Compound, Symmetry, Method, Remark, Highest zone-center phonon frequency [cm-1]
Y2In2Te2PSe, P1, ML-r2SCAN+rVV10, without LO-TO splitting, 272
BiF3, Cmcm, ML-r2SCAN0, without LO-TO splitting, 446
Sr3Te2O9, P63/mmc, ML-DFT (r2SCAN), without LO-TO splitting, 800
La5Ge3, P63/mcm, ML-DFT (r2SCAN), without LO-TO splitting, 154
Li2Al7In2GaS16, Cc, ML-r2SCAN+rVV10, without LO-TO splitting, 514
Ta15Nb8Sn9C, P4/mmm, ML-DFT (r2SCAN), without LO-TO splitting, 399
YMn2V6Ga2O22, P4mm, ML-r2SCAN+U, without LO-TO splitting, 1010
PdCr4O8, F-43m, ML-DFT (r2SCAN), without LO-TO splitting, 659
Ba2Cu2US5, C2/m, ML-DFT (r2SCAN), without LO-TO splitting, 324
MgAsF5, C2/c, ML-DFT (r2SCAN), without LO-TO splitting, 634
Cd2PbSe4, Pnma, ML-r2SCAN+rVV10, without LO-TO splitting, 213
BaPt2B2, Fddd, ML-DFT (r2SCAN), without LO-TO splitting, 790